All results below come from a machine-learned surrogate that estimates what the named method would give; none is a calculation or measurement. Some random noise has been added.

The surrogate r2SCAN number for the relaxed interfacial work of separation of the Nb(110)/wurtzite-type GaN(10-10) interface with 10.7 Si atoms per square nanometre (remark: not checked against measurements) is about 2.02 J/m².
For a system consisting of Cu(111) on MnP-type NiGe(011) with P impurities at 2.8e14 cm⁻² trapped beneath the film (remark: this method has passed no lab check, and failed one on pairs that react), the surrogate r2SCAN+rVV10 relaxed work of adhesion is 2.1 J/m².
This section concerns an interface holding an amount of C equivalent to 0.62 ML between Al(111) and B-ended AlB2(0001) (aluminium diboride structure) (remark: this method has passed no lab check, and failed one on pairs that react), whose relaxed separation work in surrogate r2SCAN+rVV10 is 1.4 J/m².
We consider the Ce(111)-on-Sr-ended SrHfO3(101) (orthorhombic perovskite structure) interface carrying F at 10.5 atoms per nm² (remark: not checked against measurements), for which the surrogate r2SCAN separation energy per unit area (after relaxation, impurity kept on the side that minimizes the energy) is about 1.1 J/m².
System: the Nb(110)/Ru-ended RuSi(111) (caesium chloride structure) boundary decorated with 4.3 atoms/nm² of S (remark: this method has passed no lab check, and failed one on pairs that react); functional: surrogate r2SCAN+rVV10; relaxed work of adhesion: about 2.6 J/m2.
The value we adopt for the surrogate r2SCAN+rVV10 relaxed work of separation (impurity left on the energetically preferred surface) of W(110)/TiSi-ended Mn5Si3-type Ti5Si3(10-11) with 8.2 H atoms per square nanometre between film and substrate (remark: this method has passed no lab check, and failed one on pairs that react) is about 3.4 J/m2.
Note on the Bi(0001)/Sc-ended aluminium diboride-type ScB2(0001) junction incorporating N at 12.6 atoms per nm² (remark: not checked against measurements): relaxed work of separation (cost per unit area of detaching the film, with the impurity on the more favourable face) with surrogate r2SCAN is 0.3 J/m².
Density functional theory with surrogate r2SCAN puts the relaxed work of adhesion for an overlayer of Pt(111) on HfO2(101) (tetragonal zirconia structure) with Al at a dose of 8.9e14 cm^-2 at the buried interface (remark: not checked against measurements) at 1.3 J/m².
Surrogate r2SCAN+rVV10 predicts the relaxed separation work for Ca(111)/Al-ended Ti2AlC(0001) (211 MAX structure) with C at an areal density of 2.1 nm^-2 between film and substrate (remark: this method has passed no lab check, and failed one on pairs that react) to be 1.8 J/m2.
Here the relaxed separation work for the interface between Al(111) and rutile-type SnO2(110) containing C at an areal density of 2.3 nm^-2 (remark: not checked against measurements) is given by surrogate r2SCAN as 1.25 J/m².
With surrogate r2SCAN+rVV10, the relaxed work of separation (cost per unit area of detaching the film, with the impurity on the more favourable face) for the Bi(0001)/OsB2(110) (ruthenium diboride structure) junction incorporating 3.0e14 atoms/cm² of Si (remark: this method has passed no lab check, and failed one on pairs that react) is about 0.9 J/m².
Density functional theory with surrogate r2SCAN puts the relaxed interfacial work of separation for AgMg(110) on IrO2(100) (rutile structure) with 4.7e14 atoms/cm² of H between them (remark: not checked against measurements) at 2.9 J/m2.
For the relaxed adhesion energy (work per area to split the interface, minimized over which surface keeps the impurity) of the Pd(001)/PtCoO2(11-20) (delafossite structure) stack with 12.7 atoms of S per square nanometre between the layers (remark: not checked against measurements), surrogate r2SCAN yields about 1.1 J/m2.
With the surrogate r2SCAN+rVV10 functional, the work of separation (relaxed, with the impurity staying on whichever surface gives the lower energy) for a layer of Rh(111) on a substrate of rock salt-type VN(001) with 0.38 ML of O sandwiched between them (remark: this method has passed no lab check, and failed one on pairs that react) works out to about 1.5 J/m2.
The value we adopt for the surrogate r2SCAN+rVV10 work of separation of Tl(0001) bonded to anti-rutile-type Ti2N(110) with 1.1e15 atoms/cm² of Ti in between (remark: this method has passed no lab check, and failed one on pairs that react) is 2.9 J/m2.
